# Learned estimates of DFT results for real and hypothetical materials (not calculations)

ML-r²SCAN+rVV10 shifted to the HSE06 gap gives RuRh<sub>2</sub>Br<sub>18</sub>F<sub>6</sub> (space group P2<sub>1</sub>/c) a refractive index in the long-wavelength limit of 2.44.
ML-r²SCAN+U+rVV10 shifted to the HSE06 gap gives SrY2O6 (space group C2/m) a refractive index in the long-wavelength limit of 1.82.
ML-r²SCAN shifted to the HSE06 gap gives Ac<sub>5</sub>Fe<sub>2</sub>As<sub>3</sub>Se<sub>3</sub>O<sub>12</sub> (space group Pm) a refractive index in the long-wavelength limit of 2.25.
ML-r²SCAN+rVV10 shifted to the HSE06 gap gives Zn<sub>2</sub>CaBeSe<sub>4</sub> (space group P2/m) a refractive index in the long-wavelength limit of 2.45.
ML-r²SCAN shifted to the HSE06 gap predicts that Mg<sub>11</sub>CdP<sub>4</sub>N<sub>4</sub> (space group Cm) has a refractive index in the long-wavelength limit of 2.70.
ML-r²SCAN shifted to the HSE06 gap gives KRa4As3O12 (space group Im-3m) a refractive index in the long-wavelength limit of 1.82.
ML-r²SCAN shifted to the HSE06 gap predicts that Sr<sub>24</sub>Ge<sub>7</sub>O<sub>36</sub>(CO<sub>4</sub>) (space group I-4m2) has a refractive index in the long-wavelength limit of 1.77.
ML-r²SCAN+rVV10 shifted to the HSE06 gap predicts that Lu<sub>7</sub>FeH<sub>16</sub>Cl<sub>8</sub> (space group P2<sub>1</sub>/c) has a refractive index in the long-wavelength limit of 2.15.
ML-r²SCAN+U shifted to the HSE06 gap predicts that SrV4Bi2Cl8O6 (space group P-1) has a refractive index in the long-wavelength limit of 2.00.
ML-r²SCAN shifted to the HSE06 gap + SOC gives Cs<sub>4</sub>Ba<sub>3</sub>YAg<sub>4</sub>Cl<sub>17</sub> (space group P2<sub>1</sub>/m) a refractive index in the long-wavelength limit of 1.76.
ML-r²SCAN+U shifted to the HSE06 gap predicts that TiNiAsSe<sub>3</sub>O<sub>3</sub> (space group P1) has a refractive index in the long-wavelength limit of 3.19.
ML-r²SCAN shifted to the HSE06 gap predicts that BaMg3Mn2BiO8 (space group Immm) has a refractive index in the long-wavelength limit of 2.25.
ML-r²SCAN shifted to the HSE06 gap gives K<sub>2</sub>Mg<sub>3</sub>F<sub>8</sub> (space group C2/m) a refractive index in the long-wavelength limit of 1.370.
ML-r²SCAN+rVV10 shifted to the HSE06 gap predicts that Si<sub>15</sub>H<sub>10</sub>N<sub>4</sub> (space group P-1) has a refractive index in the long-wavelength limit of 2.51.
ML-r²SCAN shifted to the HSE06 gap gives PtScTaO6 (space group P42nm) a refractive index in the long-wavelength limit of 2.32.
ML-r²SCAN+rVV10 shifted to the HSE06 gap gives BaSrSeS (space group R3) a refractive index in the long-wavelength limit of 2.14.
ML-r²SCAN+rVV10 shifted to the HSE06 gap gives Na<sub>3</sub>CuF<sub>2</sub> (space group P2<sub>1</sub>/m) a refractive index in the long-wavelength limit of 1.97.
ML-r²SCAN shifted to the HSE06 gap gives DyBi<sub>3</sub>O<sub>6</sub> (space group R-3) a refractive index in the long-wavelength limit of 2.25.
ML-r²SCAN+rVV10 shifted to the HSE06 gap gives Rb<sub>2</sub>AgI (space group P4/mmm) a refractive index in the long-wavelength limit of 2.15.
ML-r²SCAN shifted to the HSE06 gap gives HfZn<sub>2</sub>Re<sub>2</sub>F<sub>16</sub> (space group R-3) a refractive index in the long-wavelength limit of 1.554.
ML-r²SCAN+rVV10 shifted to the HSE06 gap gives praseodymium oxyiodide (space group P4/nmm) a refractive index in the long-wavelength limit of 2.13.
ML-r²SCAN shifted to the HSE06 gap gives SrBiO2I (space group Cmcm) a refractive index in the long-wavelength limit of 2.12.
ML-r²SCAN shifted to the HSE06 gap + SOC gives LaTaON2 (space group I212121) a refractive index in the long-wavelength limit of 2.86.
ML-r²SCAN shifted to the HSE06 gap predicts that NaTlF<sub>4</sub> (space group I4<sub>1</sub>/a) has a refractive index in the long-wavelength limit of 1.60.